These calculated values have been blurred a little, so none is exact.

Estimated dopant segregation energy (interface minus Ge bulk) for the Ge/Si(110) heterojunction with Li incorporated interstitially at the interface (incorporated dose: 1.59x10^14 at/cm2) (approximate DFT-r2SCAN): 0.06 eV.
Note on a H_i-Zr_Ga pair in beta-Ga2O3: (+2/0) transition level below the conduction band with approximate DFT-HSE06 is 0.22 eV.
The approximate DFT-r2SCAN number for the segregation energy from bulk GaAs of Be in place of Ga or In at the interface of In0.5Ga0.5P on GaAs(001) (0.78×10¹⁴ per cm²) is -0.01 eV.
For a V_O-N_O pair in ZrSiO4 (I4_1/amd, No. 141), the approximate DFT-HSE06 pairing energy for neutral pair from neutral constituents (> 0 is attractive) is about 1.3 eV.
The short answer is that the approximate DFT-HSE06 migration barrier for 3D percolation for nickel interstitial migration in zinc selenide ZnSe (neutral) is 0.3 eV.
The approximate r²SCAN+rVV10 with HSE06 band edges data give the conduction band step from MoTeSe to YOI for 1L-YOI/1L-MoTeSe as about 1.5 eV.
The approximate DFT-HSE06 result for the (-1/-3) transition level below the conduction band of Mg on Zr's site next to interstitial H in monoclinic ZrO2 (P21/c) is about 0.19 eV.
The short answer is that the approximate DFT-HSE06 migration barrier for 3D percolation for potassium interstitial migration in indium phosphide InP (+1 charge state) is 1.6 eV.
The table lists the approximate DFT-HSE06 metastable (+2/+1) double donor level below the conduction band for a V_P-Te_P pair in gallium phosphide GaP (remark: Te_P–v_P can rearrange into a lower defect) as 1.62 eV.
The value we adopt for the approximate DFT-HSE06 metastable (+1/0) donor level above the valence band of a La_Hf-C_O pair in monoclinic HfO2 (P2_1/c, No. 14) is about 2.57 eV.
